Machine-learning estimates, not calculations

We ran surrogate r2SCAN+rVV10 on I41/amd Sn(100) on Imm2 SrSi6N8(110) (remark: this method failed a lab check: work of separation) and found that its W$_{sep}$ is 1.5 J m⁻².
We ran surrogate r2SCAN+rVV10 on tetragonal CuAl$_2$(110) deposited on cubic PbS(100) (remark: this method failed a lab check: work of separation) and found that its W$_{sep}$ is 1 J m⁻².
When hexagonal MoC(10$\bar{1}$1) deposited on L12 ThRh$_3$(111) is calculated with surrogate r2SCAN+rVV10, the W$_{sep}$ is 3.8 J m⁻².
We ran surrogate r2SCAN+rVV10 on Fm-3m HfC(100) on P4/mmm TlAlF4(001) (remark: this method failed a lab check: work of separation) and found that its W$_{sep}$ is 0.4 J m⁻².
We ran surrogate r2SCAN+rVV10 on P63/mmc Ti(10-10) on P63/mmc SrCuAs(10-10) (remark: this method failed a lab check: work of separation) and found that its W$_{sep}$ is 2.1 J m⁻².
When tetragonal SnF$_4$(001) deposited on cubic BaSnO$_3$(100) is calculated with surrogate r2SCAN+rVV10, the W$_{sep}$ is 0.4 J m⁻².
We ran surrogate r2SCAN+rVV10 on orthorhombic Fe$_3$Al$_2$Si$_4$(010) deposited on cubic CsAu(110) (remark: this method failed a lab check: work of separation) and found that its W$_{sep}$ is 1.3 J m⁻².
When tetragonal Sn(100) deposited on cubic ZnTe(111)A is calculated with surrogate r2SCAN+rVV10 (remark: this method failed a lab check: work of separation), the W$_{sep}$ is 0.5 J m⁻².
When cubic TaN(100) deposited on rhombohedral AlF$_3$(01$\bar{1}$2) is calculated with surrogate r2SCAN+rVV10 (remark: this method failed a lab check: work of separation), the W$_{sep}$ is 0.7 J m⁻².
When Fm-3m Th(100) on Pna21 CdP2(100) is calculated with surrogate r2SCAN+rVV10 (remark: this method failed a lab check: work of separation), the W$_{sep}$ is 1.7 J m⁻².
We ran surrogate r2SCAN+rVV10 on rhombohedral Ga$_2$O$_3$(01$\bar{1}$2) deposited on orthorhombic Si$_2$N$_2$O(110) and found that its W$_{sep}$ is 3.1 J m⁻².
We ran surrogate r2SCAN+rVV10 on hexagonal CrSb(10$\bar{1}$0) deposited on cubic HfN(100) and found that its W$_{sep}$ is 1.3 J m⁻².